Machine-learning estimates (not simulated directly)

When an isolated Rh impurity in Ag is calculated with ML-r²SCAN, the heat of solution ΔH_sol from the pure element is 0.75 eV.
We ran ML-r2SCAN+rVV10 on monolayer SnO on Au(110) and found that its ideal work of separation (unrelaxed) is 1.25 J/m^2.
When ScTa2In [P4/mmm] is calculated with ML-r²SCAN, the formation energy from the elements is -0.09 eV per atom.
We ran ML-r²SCAN on orthorhombic AlB24Bi5Mo12Ta6 [No. 42] and found that its B_0 is 135 GPa.
We ran ML-r²SCAN on crystalline Zr3Sr on amorphous Al2O3 with 2 O/nm² between them (remark: a learned potential made the glass) and found that its work of separation W_sep without relaxation is 3.38 J/m^2.
We ran ML-r²SCAN on the (10-12) surface of Hf2CO2 [P63/mmc] and found that its IP is 3.82 eV.
When VSe2/1L Bi2Te3 is calculated with ML-r2SCAN+rVV10, the ideal work of separation (unrelaxed) is 0.27 J/m^2.
We ran ML-r2SCAN+U+rVV10 on triclinic Cl8Li2MnTl [No. 2] and found that its electron effective mass is 2.40 mₑ.
When rhombohedral CeCoMnSi2 [No. 160] is calculated with ML-r²SCAN, the formation energy from the elements is -0.61 eV per atom.
When trigonal F12InLiSn2 [No. 163] is calculated with ML-r²SCAN, the predicted electronic band gap is 5.20 eV.
We ran ML-r²SCAN on a neutral O vacancy in tetragonal Ag2GeHfO5 [No. 76] (O-rich) and found that its energy of formation is 3.11 eV.
When CrFePd2 [Amm2] is calculated with ML-r²SCAN, the predicted electronic band gap is 0.00 eV.
When amorphous Nb0.48La0.27Al0.25Ox is calculated with ML-r2SCAN+rVV10 (remark: a learned potential made the glass), the mass density ρ_m is 4.90 g/cm³.
We ran ML-r2SCAN+rVV10 on Pbca ZnSb(010) on Fd-3m Si(111) (remark: this method failed a lab check) and found that its work of separation per unit area is 1.76 J/m^2.
When monoclinic K2Rh3Te6 [No. 12] is calculated with ML-r²SCAN, the intrinsic resistivity at 300 K is 223 μΩ·cm.
When Fm-3m PtSn2(111) on P21/m V2O5(001) is calculated with ML-r2SCAN+rVV10 (remark: this method failed a lab check), the work of separation per unit area is 0.85 J/m^2.
We ran ML-r²SCAN on a neutral N vacancy in tetragonal AsN3Zr3 [No. 136] (N-rich) and found that its energy of formation is 2.88 eV.
When trigonal AsSc3Se2 [No. 164] is calculated with ML-r²SCAN, the B_0 is 89 GPa.
When La2TeO6 [P21] is calculated with ML-HSE06, the electronic contribution to the dielectric constant is 3.63.
When tetragonal Sn [No. 141] is calculated with ML-PBEsol + spin-orbit coupling, the intrinsic resistivity at 300 K is 9.9 μΩ·cm.
We ran an ML model of a learned potential on amorphous Bi–As–Se (14 at.% Bi, 22 at.% As and 64 at.% Se) and found that its ρ_mass is 4.66 g/cm³.
We ran ML-r2SCAN+rVV10 on Cd2Cl(OH)3 in bilayer form (remark: this method failed a lab check) and found that its separation energy per unit area is 0.451 J/m^2.
When cubic Ba4CrIr3N12 [No. 229] is calculated with ML-r2SCAN+U, the predicted electronic band gap is 0.00 eV.
When Ca vacancy migration in monoclinic Ca2O7V2 [No. 12] (ion charge: 2, path: the easiest) is calculated with ML-r2SCAN+U on a learned potential's paths, the migration energy ΔE_m is 1.13 eV.
When C6H8N2O4S [P21/m] is calculated with ML-r2SCAN+rVV10, the electron effective mass is 4.8 mₑ.
When tetragonal LaNi4O16Y7 [No. 142] (at 300 K) is calculated with ML-r2SCAN+U, the κ_L (isotopically pure) is 2.90 W/mK.
We ran ML-r2SCAN+rVV10 on amorphous Si0.888N0.113:H (20 at.% H, 2.283 g/cc) (remark: a learned potential made the glass) and found that its elastic modulus (E) is 102 GPa.
We ran ML-r2SCAN+rVV10 on Ta(110) on BeAl2O4(100) (olivine structure) (remark: this method failed a lab check) and found that its interface separation energy is 2.05 J/m^2.
We ran ML-r²SCAN on tetragonal Ag6La18Pt2SbSr3 [No. 121] and found that its predicted electronic band gap is 0.00 eV.
When cubic H2Lu [No. 225] is calculated with ML-r²SCAN, the B_0 is 97 GPa.
When a neutral S vacancy in orthorhombic Ca3S5Si [No. 62] (S-rich) is calculated with ML-r²SCAN, the energy of formation is 3.06 eV.
We ran ML-PBEsol+U on monoclinic Cu2Mg3O5 [No. 12] and found that its electronic contribution to the dielectric constant is 5.51.